Please note that all values here are machine-learned estimates of the indicated method's results, not actual calculations or measurements. Some random noise has been added.

For the vacancy-centred Be4V cluster in germanium (Ge) after capturing a single C interstitial (remark: all defects neutral), ML-predicted HSE06 gives the interstitial-to-cluster binding energy as 3.5 eV.
The short answer is that the ML-predicted HSE06 interstitial-to-cluster binding energy for a dopant-vacancy complex of composition Sn4V in Si with an extra W atom between lattice sites attached (remark: all defects neutral) is about 1.9 eV.
For a system consisting of the F_i defect trapped by a dopant-vacancy complex of composition SbV in α-germanium (remark: all defects neutral), the ML-predicted HSE06 interstitial-to-cluster binding energy is 1.9 eV.
For the Li_{Ge}-Mo_{i} associate in diamond-cubic germanium, we find the ML-predicted HSE06 pair binding energy (neutral pair from neutral constituents, positive = bound) to be 2.1 eV.
According to ML-predicted HSE06, the binding energy Eb (neutral pair from neutral constituents, positive means attraction) for the Nb_Ge-O_i complex in Ge equals 2.0 eV.
With the ML-predicted HSE06 functional, the stepwise interstitial binding energy for the defect in α-Ge made by adding B at an interstitial site to the Se3V cluster (remark: all defects neutral) works out to about 1.22 eV.
Using ML-predicted HSE06, we find that the binding energy (positive if they attract) (between neutral defects) for the Nb–S complex (Nb_Ge–Sᵢ) in zinc blende SiGe (modeled as an ordered alloy) is about 2.9 eV.
Evaluating the trapping energy (energy released when the neutral cluster binds one more neutral interstitial) for the complex formed when C at an interstitial site joins the vacancy-centred Zn4V cluster in Si-I with ML-predicted HSE06 gives about 3.2 eV.
The ML-predicted HSE06 number for the binding energy E_b (positive if bound) for neutral pair from neutral constituents of a pair made of a substitutional iron atom and a substitutional hafnium atom (Fe_Si–Hf_Si) in elemental silicon (Si) is about 1.3 eV.
Entry for the Al4V complex in Ge with interstitial Cu attached: ML-predicted HSE06 interstitial binding energy (relative to the existing neutral cluster and a distant neutral interstitial, positive if bound) = 1.80 eV.
If you need the Eb for neutral pair from neutral constituents (isolated defects minus complex) for the strontium-tin pair (Sr_Ge–Sn_Si) in zinc blende Si₀.₅Ge₀.₅ (ordered alloy phase), ML-predicted HSE06 gives about 0.6 eV.
Result for α-germanium containing the Cl interstitial attached to the vacancy-dopant cluster S4V, ML-predicted HSE06 level, interstitial binding energy (relative to the existing neutral cluster and a distant neutral interstitial, positive if bound): about 2.5 eV.
In ML-predicted HSE06, the cluster binding energy (isolated neutral vacancy and dopants minus the neutral cluster) associated with a cluster of two Bi and one Sb substituted next to a vacancy in diamond cubic Si (Fd-3m) is 5.2 eV.
The predicted interstitial trapping energy for the Ru_i defect trapped by the Te4V complex in diamond-cubic Ge (remark: all defects neutral), using ML-predicted HSE06, is about 1.6 eV.
